A fitted model's guesses for possibly hypothetical materials

1. AlN(10-10)–Sc$_{3}$Si$_{5}$ interface: ML-r2SCAN with HSE06 band edges (remark: this method failed a lab check) electron barrier 2.30 eV
2. Ni2Ga3 on ZnO(0001): ML-r2SCAN with HSE06 band edges (remark: this method failed a lab check) electron barrier 0.02 eV
3. α-Ga$_{2}$O$_{3}$(0001)–Zr$_{5}$Si$_{3}$ interface: ML-r2SCAN with HSE06 band edges (remark: this method failed a lab check) electron barrier 0.05 eV
4. AlN(0001)–Zr$_{3}$Au interface: ML-r2SCAN with HSE06 band edges (remark: this method failed a lab check) electron barrier 2.66 eV